ML-r²SCAN+rVV10 gives amorphous Ti16.2Zr15.2Bi2.4O66.3 (remark: a learned potential made the glass) an E-modulus of 125 GPa. ML-r²SCAN+rVV10 predicts that ML HfSe2/Co (10-10) has an unrelaxed interfacial cleavage energy of 1.08 J/m^2.